Estimates for ideal, clean interfaces

Ga(010) bonded to α-cristobalite-structured SiO₂(001); estimated r2SCAN+rVV10 (remark: this method failed a lab check: a work of adhesion's change between two substrates); reversible work per unit area to separate the interface into two free surfaces 1.6 J/m^2
LiF(100) with a Ru₂B₃(101̄2) overlayer; estimated r2SCAN+rVV10 (remark: this method failed a lab check: work of separation); work per unit area to separate the interface into two free surfaces 0.67 J/m^2
6H SiC(101̄0) with a LaCuOS(101) overlayer; estimated r2SCAN+rVV10; work per unit area to separate the interface into two free surfaces 1.75 J/m^2
RuAl(100) with a Pd₃B(110) overlayer; estimated r2SCAN+rVV10; work per unit area to separate the interface into two free surfaces 4.45 J/m^2